Estimates from a network trained on simulations for possibly hypothetical materials (not simulated directly):

- KYMo₂O₈ [Pbcn]: ML-r2SCAN shifted to the HSE06 gap Abbe number 30.1
- CaMg4Ga [Pmma]: ML-r²SCAN cohesive energy 2.13 eV/atom
- Ni₂₂Hg₁₄Zn₈S₉ [Amm2]: ML-r2SCAN+rVV10 cohesive energy 3.17 eV/atom
- K₄GeSb₂F₁₄ [P-1]: ML-r²SCAN elastic constant (C44) 12.9 GPa
- Cu₈Sn₂As [C2/m]: ML-r²SCAN resistivity times mean free path along best axis 11.5 ×10⁻¹⁶ Ω m²
- La2RhSi2 [C2/m]: ML-r²SCAN elastic constant (C13) 51 GPa
- Y₄MnP₅ [Immm]: ML-r²SCAN lead of parallel spins over the best other order -14 meV per magnetic atom
- Co₂RhCaN [P4/mmm]: ML-r²SCAN mean interband ε2 from 800 to 2500 nm 31.3